FePS (No. 14), F dopant on a S site, in the growth that favours it most; ML-r2SCAN with HSE06 band edges (remark: further charges may be stable); formation energy (E_F = E_g/2): 2.48 eV
Ba4CsAuO6 (Cmcm), (010) surface, from the bulk band edges; ML-DFT-r2SCAN; IP: 2.71 eV
YMo₂SbO₉ (No. 15), O vacancy defect; ML-r2SCAN with HSE06 band edges (remark: further charges may be stable); (0/+1) defect level above the top of the valence band: 3.49 eV
GaTi₂TaO₈ (gallium titanium tantalum oxide) (No. 121); ML-DFT-r2SCAN; high-frequency dielectric constant ε_∞ (r2SCAN): 5.78
TbGa₂GePO₈ (No. 1); ML-DFT-r2SCAN; hole effective mass: 4.4 m_e
TlAgTe (thallium silver telluride) (No. 62), Sr dopant on an Ag site, in the growth that favours it most; ML-r2SCAN+rVV10 with HSE06 band edges (remark: further charges may be stable); formation energy (E_F = E_g/2): 1.48 eV
amorphous Si37B34Al29 oxide; ML-r2SCAN with HSE06's shift (remark: a learned potential made the glass; this method failed a lab check); estimated Tauc gap: 7.04 eV
R-3 NaBiO3(0001) on Fm-3m SrO(100), fit 2; ML-r2SCAN+rVV10 with HSE06 band edges; valence band offset of NaBiO₃ with respect to SrO: -2.01 eV
Cu₂CdSiTe₄ (No. 82), (102)-oriented surface; an ML model of the study of adsorption in HSE06+D4 (starting from r2SCAN's structures); E_ads(H) from HSE06+D4: -0.29 eV
Fe(110)/ZrO₂(1̄11) (baddeleyite type) interface; ML-r2SCAN+rVV10 with HSE06 band edges; electron barrier height: 1.45 eV
KH₄Cl₅ (No. 88); ML-DFT-r2SCAN (remark: without LO-TO splitting); maximum zone-center phonon frequency (no LO-TO splitting): 2174 1/cm
Ca-Mg-In compound CaMgIn (No. 62); ML-DFT-r2SCAN; plasma frequency: 3.54 eV